Estimates, from a fitted model

Columns: ML-estimated band gap [eV]; ML-estimated formation enthalpy [eV atom⁻¹]; ML-estimated ion-clamped dielectric constant; ML-estimated total thermal conductivity [W/mK]; ML-estimated Debye temperature θ_D [kelvins]
Ba₂CoS₂Cu₂Se₂, 1.4 -1.19 7.3 1.03 227
lithium yttrium sulfide (LiYS₂), 3.6 -2.12 5.0 3.29 353
In2GeZnSe6, 2.0 -0.62 7.0 1.24 208
GaCuP₂Se₆, 1.7 -0.33 8.1 2.08 185
SiCu₄N₄, 1.6 0.08 8.1 6.2 385
SnDyNa₂Br₆Cl₃, 3.1 -1.64 3.02 0.467 136
Ag2InAl0.6Ga0.4Se4, 1.7 -0.55 6.6 0.51 187
GdP₃C₃NBrO₁₃, 5.4 -2.08 2.49 2.95 332